Learned estimates of DFT results (not calculations)

## Cs3KHf2O6 (P-1)
ML-PBEsol results
G: 14.6 GPa

## In0.1875Al0.75Ga0.0625As/In0.375Ga0.625As0.9375P0.0625 interface (substrate: GaAs(001))
ML-HSE06+SOC results
remark: this method failed a lab check
ΔEc (second layer relative to the first layer): -0.50 eV

## trigonal V6C5
ML-r2SCAN results
G: 192 GPa

## BaMoO3(100)/Bi4Si3O12(110) Schottky contact
ML-r2SCAN+rVV10 with HSE06 band edges results
remark: this method failed a lab check
electron injection barrier: 1.72 eV

## BaMo2(PO4)3 (Cc)
ML-r2SCAN+U results
remark: without LO-TO splitting
maximum zone-center phonon frequency (no LO-TO splitting): 1193 cm^-1

## In0.625Ga0.375As0.6875P0.3125/In0.125Al0.625Ga0.25As0.4375Sb0.5625 on InP(001)
ML-HSE06+SOC results
remark: this method failed a lab check
ΔEv (first layer relative to the second layer): -0.34 eV

## amorphous SiO2/HfO2 stack with an oxide layer whose cations are 50% molybdenum and 50% lithium
ML-r2SCAN results
remark: a learned potential made the glass; this method failed a lab check; the HfO2 is largely crystalline
Vt shift: -0.752 V

## hexagonal C(0001)/CuBSe2(110) Schottky contact
ML-r2SCAN+rVV10 with HSE06 band edges results
remark: this method failed a lab check
electron injection barrier: 1.22 eV

## Zn0.75Cd0.25S0.1875Se0.125Te0.6875/Cd0.0625Mg0.9375S0.8125Se0.1875 interface (substrate: Ge(001))
ML-HSE06+SOC results
remark: this method failed a lab check
ΔEv (first layer relative to the second layer): 2.15 eV

## crystalline Mo3WC4/a-ZrO2, with 2 interfacial O atoms per nm²
ML-r2SCAN results
remark: a learned potential made the glass
unrelaxed work of adhesion: 2.84 J m⁻²

## NaSr2TcH6 (Fm-3m)
ML-r2SCAN results
electron effective mass m*: 0.99 m0

## AlPtTe4 (P2/m)
ML-r2SCAN+rVV10 results
plasma energy: 3.40 eV

## CuMnAsO6 (P42nm)
ML-r2SCAN results
hole mass: 1.74 m0

## Al4Ga2O9 (P-1)
ML-r2SCAN results
hole mass: 4.9 m0

## Mg3La contact to 6H-SiC(0001)
ML-r2SCAN with HSE06 band edges results
remark: this method failed a lab check
electron injection barrier: 0.85 eV

## two-layer GaGeSe
ML-r2SCAN+rVV10 results
remark: this method failed a lab check
work of adhesion (Wad): 0.251 J m⁻²

## lutetium scandate (P63cm)
ML-r2SCAN results
predicted band gap: 3.50 eV

## LaRhAuSi2 (I-4m2)
ML-r2SCAN results
bulk elastic modulus: 130 GPa

## amorphous Hf84Lu16 oxynitride with 29% N
ML-r2SCAN+rVV10 results
remark: a learned potential made the glass
modulus of elasticity in tension: 155 GPa

## 46In2O3–54ZnO glass (mol%)
ML-r2SCAN+rVV10 results
remark: a learned potential made the glass
E_form: -1.69 eV/atom

## Mg9Te4Se4S (I4/mmm), (110)-oriented surface, from the bulk band edges
ML-r2SCAN results
E_vac − E_VBM: 4.86 eV

## TiGa3 contact to Ga2AsP(001)
ML-r2SCAN with HSE06 band edges results
remark: this method failed a lab check
electron injection barrier: 1.01 eV

## glassy Fe85La6W9
ML-r2SCAN results
remark: a learned potential made the glass; the modulus is about 15% above a fully relaxed glass's
modulus of elasticity in tension: 121 GPa

## Ac (Im-3m), dilute Rh solute
ML-r2SCAN results
solution enthalpy referenced to the pure solute element: -0.67 eV